Estimated by a model fitted to DFT

When the interface between Sr(111) and MoN(10$\bar{1}$1) (δ-MoN type) is calculated with surrogate r²SCAN+rVV10 (remark: this method has passed no lab check, and failed one on pairs that react), the work of separation is 2.3 J/m². When Fm-3m Al(111) on P63/mmc Nb2AlC(10-10) is calculated with surrogate r²SCAN+rVV10, the work of separation is 2.2 J/m². When Rh(110)/Ta$_5$B$_6$(010) is calculated with surrogate r²SCAN+rVV10, the work of separation is 5.6 J/m². When R-3c LaCuO3(01-12) on Pnma BaI2(100) is calculated with surrogate r²SCAN+rVV10 (remark: this method failed a lab check: work of separation), the work of separation is 0.5 J/m². When P-1 Nb2Se9(001) on Fm-3m MgS(100) is calculated with surrogate r²SCAN+rVV10, the work of separation is 0.2 J/m². We ran surrogate r²SCAN+rVV10 on the interface between Be(0001) and CdF$_2$(110) (fluorite type) (remark: this method failed a lab check: a work of adhesion's change between two substrates) and found that its work of separation is 1.3 J/m². When YSi(010)/BaZnF$_4$(010) is calculated with surrogate r²SCAN+rVV10 (remark: this method failed a lab check: work of separation), the work of separation is 1 J/m². We ran surrogate r²SCAN+rVV10 on BaNiF$_6$(10$\bar{1}$0)/PtS(001) and found that its work of separation is 0.7 J/m².